These calculated values have been blurred a little, so none is exact.

Approximate DFT-r2SCAN puts the segregation free energy at grain boundaries (ΔF_seg) for the Pt host with In solute at T = 850 K at 0.1 eV.
The approximate DFT-r2SCAN value of the rigid work of separation for the crystalline HfZrN₂/a-HfO₂ interface, with 7 O/nm² at the interface (remark: a learned potential made the glass) is 4.29 J/m^2.
System: the 2D heterostructure CaFI/HfS₂; functional: approximate r2SCAN+rVV10 with HSE06 band edges; conduction band offset E_c(CaFI) − E_c(HfS₂): about 2.9 eV.
For the interface segregation energy with respect to a bulk-like site in GaAs for O incorporated on the As sublattice at the In₀.₂₅Ga₀.₇₅As-on-GaAs(001) interface (1.56×10¹⁴ per cm²), the approximate DFT-r2SCAN value is about -0.38 eV.
Based on approximate DFT-r2SCAN, the (2-/3-) level relative to the valence band maximum for C on S's site next to P on S's site in 2H-MoS2 (P63/mmc) (remark: C_S–P_S(-2) has its parts in two layers; C_S–P_S(-3) has its parts in two layers; at or just beyond a band edge in HSE06) is estimated at 0.28 eV.
